{"formula": "MnIr2", "sg": "No. 71", "xc": "ML-r²SCAN", "electrical resistivity at 300 K [micro-ohm cm]": 19.4}
{"formula": "ScTi5NbN7", "sg": "No. 160", "xc": "ML-r²SCAN", "electrical resistivity at 300 K [micro-ohm cm]": 32.7}
{"formula": "V4GaS2", "sg": "No. 63", "xc": "ML-PBEsol", "electrical resistivity at 300 K [micro-ohm cm]": 117}
{"formula": "BaPt2Sn2", "sg": "I4/mmm", "xc": "ML-r²SCAN", "electrical resistivity at 300 K [micro-ohm cm]": 35.2}
{"formula": "TbMn2AlRu2Pt", "sg": "No. 166", "xc": "ML-r²SCAN", "electrical resistivity at 300 K [micro-ohm cm]": 69}
{"formula": "ZrC8", "sg": "No. 139", "xc": "ML-r²SCAN", "electrical resistivity at 300 K [micro-ohm cm]": 19.4}
{"formula": "In3Pt", "sg": "No. 223", "xc": "ML-PBEsol + SOC", "electrical resistivity at 300 K [micro-ohm cm]": 22.9}
{"formula": "Zr2PdSi3", "sg": "No. 223", "xc": "ML-r²SCAN", "electrical resistivity at 300 K [micro-ohm cm]": 59}